Properties predicted by machine learning for possibly hypothetical materials (not calculations)

Q: What does ML-DFT-HSE06 give for KEuPd2F8 (space group I422)?
A: The predicted band gap Eg is 1.89 eV.

Q: What does ML-DFT-HSE06 give for Ag2 As1 Cl2 F16 Sb3 (space group Immm)?
A: The predicted band gap Eg is 2.97 eV.

Task: estimate the ML-DFT-HSE06 result for O8 Sc1 Sn2 Ti1 (space group C2).
Answer: predicted band gap Eg 1.71 eV

Q: What does ML-DFT-HSE06 give for K3NaCe2O6 (space group C2/m)?
A: The predicted band gap Eg is 4.39 eV.

Task: estimate the ML model of an optimally tuned hybrid with spin-orbit coupling result for N8 Si6 Sr1 (space group Imm2).
Answer: predicted band gap Eg 5.25 eV

Q: What does ML-DFT-HSE06 give for C1 Cl2 I1 Y4 (space group Pmmm)?
A: The predicted band gap Eg is 0.00 eV.

Q: What does ML-DFT-HSE06 give for Li3 Lu1 N2 (space group P-3)?
A: The predicted band gap Eg is 3.09 eV.

Task: estimate the ML-DFT-HSE06 result for Ag1 Sc1 Te4 V2 (space group P2/m).
Answer: predicted band gap Eg 1.05 eV

Task: estimate the ML-DFT-HSE06 result for C₉H₁₃NOS₂ (space group P2₁/m).
Answer: predicted band gap Eg 3.90 eV

Q: What does ML-GW (G0W0 from r2SCAN) give for Zn₂SiO₄-II?
A: The predicted band gap Eg is 5.74 eV.

Q: What does ML-DFT-HSE06 give for Bi1 Ca4 O8 Ta1 (space group Cmmm)?
A: The predicted band gap Eg is 3.21 eV.

Task: estimate the ML-DD-RSH-CAM with spin-orbit coupling result for Nd1 P1 Se3 (space group R3m) (remark: 4f levels left out).
Answer: predicted band gap Eg 1.41 eV

Q: What does ML-DFT-HSE06 give for F16 Ge7 (space group Cc)?
A: The predicted band gap Eg is 5.66 eV.

Q: What does ML-DFT-HSE06 give for Yb3AsPd2O9 (space group P4/n)?
A: The predicted band gap Eg is 1.27 eV.

Task: estimate the ML-HSE06+D3 result for Ag2 Hg1 I4 (space group P2/m).
Answer: predicted band gap Eg 1.96 eV

Q: What does ML-GW (G0W0 from r2SCAN) give for Y(SeI3)F (space group P21/m)?
A: The predicted band gap Eg is 2.27 eV.

Task: estimate the ML-DFT-HSE06 result for I5 La2 (space group P2₁/m).
Answer: predicted band gap Eg 0.91 eV

Task: estimate the ML-DFT-HSE06 result for In1 Mg2 O6 Sb1 (space group P2₁/c).
Answer: predicted band gap Eg 4.02 eV

Q: What does ML-DFT-HSE06 give for Zn2SnSiP4 (space group I-4)?
A: The predicted band gap Eg is 1.96 eV.

Q: What does ML-DFT-HSE06 give for MnRh2Ga2In2 (space group P4mm)?
A: The predicted band gap Eg is 0.00 eV.

Task: estimate the ML-DFT-HSE06 result for Mg1 Pa1 Se4 Tl2 (space group P2₁).
Answer: predicted band gap Eg 1.91 eV

Task: estimate the ML-DFT-HSE06 result for Cs2 I6 Na1 Rh1 (space group P-3m1).
Answer: predicted band gap Eg 2.10 eV

Task: estimate the ML-DFT-HSE06 result for Cl23 Co1 Fe4 Tl9 (space group P-1).
Answer: predicted band gap Eg 1.82 eV

Task: estimate the ML-DFT-HSE06 result for ScV3Cr2W3O18 (space group P-1).
Answer: predicted band gap Eg 1.98 eV

Task: estimate the ML-DD-r2SCANH with spin-orbit coupling result for Cd4Ni6As10O35 (space group C2).
Answer: predicted band gap Eg 4.90 eV

Q: What does ML-DFT-HSE06 give for Cd7 Hg1 Mg28 Se36 (space group Cmc2₁)?
A: The predicted band gap Eg is 2.85 eV.

Q: What does ML-DFT-HSE06 give for Au1 Ge8 Hg7 Mn16 O32 (space group P1)?
A: The predicted band gap Eg is 0.86 eV.

Task: estimate the ML-GW (G0W0 from HSE06) result for Bi2 Ni1 S6 Si1 (space group P1).
Answer: predicted band gap Eg 1.90 eV

Task: estimate the ML-DFT-HSE06 result for C2 Fe1 Ni1 (space group Amm2).
Answer: predicted band gap Eg 0.00 eV

Task: estimate the ML-DFT-HSE06 result for Al1 Gd1 O5 Si1 (space group P2₁/c).
Answer: predicted band gap Eg 6.64 eV

Q: What does ML-DFT-HSE06 give for KNaPuCl6 (space group P-31c)?
A: The predicted band gap Eg is 2.82 eV.

Q: What does ML-G0W0 with spin-orbit coupling give for Ag4 Cs3 Rb1 Te8 Ti2 (space group P-1)?
A: The predicted band gap Eg is 1.85 eV.